Machine-learning estimates, not calculations

{"formula": "SiC", "sg": "P63mc", "case": "P_i(+5), 4H", "xc": "ML-HSE06", "migration energy [eV]": 3.22}
{"formula": "diamond-cubic Ge", "case": "nearest-neighbor pair of a Ge vacancy and Bi at a Ge site", "xc": "estimated HSE06", "fixed-charge binding energy (q = 0) [eV]": 1.33}
{"formula": "zinc-blende SiGe", "sg": "F-43m", "case": "complex of Ba substituting for Ge and Sn occupying one Ge site at nearest-neighbour separation, an ordered alloy", "xc": "ML-HSE06", "remark": "shallow levels aren't counted", "-1/-2 transition level relative to the CBM (downward) [eV]": 0.1}
{"formula": "crystalline InGaZnO4, with Ga and Zn ordered in rows", "case": "As on the Zn sublattice as a nearest neighbour of one Sc atom in place of a host Ga atom", "xc": "surrogate HSE06", "remark": "shallow levels aren't counted", "transition level above valence band (+3/+2) [eV]": 1.67}
{"formula": "corundum (Al2O3)", "case": "B on Al's site next to interstitial Cu", "xc": "ML-estimated HSE06", "neutral complex dissociation energy [eV]": 2.5}
{"formula": "zinc-blende CdTe", "case": "interstitial Be atom immediately neighbouring the C_i defect", "xc": "estimated HSE06", "remark": "shallow levels aren't counted", "+2/+1 ionization level above the VBM [eV]": 1.26}
{"formula": "rock-salt MgO", "case": "Be_Mg-Ca_Mg complex", "xc": "ML-estimated HSE06", "binding energy (positive if they attract) (Be_Mg(0) + Ca_Mg(0) → Be_Mg–Ca_Mg(0)) [eV]": 0.29}
{"formula": "monoclinic HfO2", "case": "Mn on Hf's site next to interstitial N", "xc": "ML-HSE06", "binding energy (positive if they attract) (Fermi level at the host's own trapped hole's level) [eV]": -0.31}
{"formula": "La2O3", "sg": "P-3m1", "case": "vacancy-mediated niobium diffusion, hexagonal, on La's site, paired with a vacancy of La, charge -2", "xc": "ML-predicted r2SCAN", "long-range migration barrier [eV]": 2.11}
{"formula": "rutile SnO2", "case": "antimony in place of one tin atom paired with a F_i interstitial", "xc": "estimated HSE06", "E_B (neutral) [eV]": 2.31}
{"formula": "α-quartz SiO2", "case": "phosphorus on the silicon site beside barium replacing a silicon atom", "xc": "ML-HSE06", "binding energy (positive if they attract) (Ba_Si(+1) + P_Si(+1) → Ba_Si–P_Si(+2)) [eV]": 0.57}
{"formula": "wurtzite ZnO", "sg": "P63mc", "case": "Li at a site normally held by Zn directly beside Zn substituting for O", "xc": "estimated HSE06", "remark": "shallow levels aren't counted", "position of the +1/0 level above the VBM [eV]": 2.52}
{"formula": "α-GaN", "case": "Si on N's site next to Y on Ga's site", "xc": "ML-estimated HSE06", "remark": "shallow levels aren't counted", "+4/+3 charge-state transition energy above the VBM [eV]": 0.24}
{"formula": "zinc-blende GaAs", "case": "Ti substituting for Ga and substitutional As on the Ga site on neighbouring sites", "xc": "ML-estimated HSE06", "remark": "shallow levels aren't counted", "location of ε(+3/+2) above the valence band edge [eV]": 0.06}
{"formula": "HfZrO4", "sg": "Pc", "case": "Sc at a Hf site next to W on the Zr site, an ordered alloy", "xc": "ML-estimated HSE06", "charge-neutral pair binding energy [eV]": 3.1}
{"formula": "monoclinic ZrO2", "case": "complex of one B atom in place of a host Zr atom and W substituting for Zr at nearest-neighbour separation", "xc": "ML-predicted HSE06", "remark": "shallow levels aren't counted", "-1/-2 level, VBM-referenced [eV]": 4.88}
{"formula": "Si2N2O", "sg": "Cmc21", "case": "diffusing Ru interstitials in charge state +3, orthorhombic", "xc": "ML-estimated r2SCAN", "migration enthalpy [eV]": 0.95}
{"formula": "zinc-blende GaSb", "case": "vacancy left by a missing Ga atom next to substitutional N on the Sb site", "xc": "ML-predicted HSE06", "E_B (neutral) [eV]": 0.36}
{"formula": "β-Si3N4", "case": "Al_Si-Be_Si pair", "xc": "estimated HSE06", "complex binding energy for total charge 0 [eV]": 0.6}
{"formula": "zinc-blende ZnSe", "case": "complex of an Al_Zn substitution and Lu replacing a Zn atom", "xc": "estimated HSE06", "binding energy (positive if they attract) (Al_Zn(+1) + Lu_Zn(+1) → Al_Zn–Lu_Zn(+2)) [eV]": -0.28}
{"formula": "cubic Y2O3", "sg": "Ia-3", "case": "K at an Y site paired with a F_i interstitial", "xc": "ML-estimated HSE06", "remark": "shallow levels aren't counted", "-2/-3 level, VBM-referenced [eV]": 2}
{"formula": "cubic diamond (C)", "case": "nearest-neighbor pair of substitutional tellurium on the carbon sublattice and germanium substituting for carbon", "xc": "estimated HSE06", "binding energy (attraction positive) for Ge_C(0) + Te_C(+2) → Ge_C–Te_C(+2) [eV]": -1.61}
{"formula": "wurtzite AlN", "sg": "P63mc", "case": "Mg-on-Al substitution as a nearest neighbour of interstitial K", "xc": "surrogate HSE06", "pair binding energy at total charge +1 [eV]": 0.38}
{"formula": "cubic In2O3", "case": "O vacancy and substitutional W on the In site on neighbouring sites", "xc": "ML-predicted HSE06", "binding energy for E_F pinned at the conduction band's bottom [eV]": 0.15}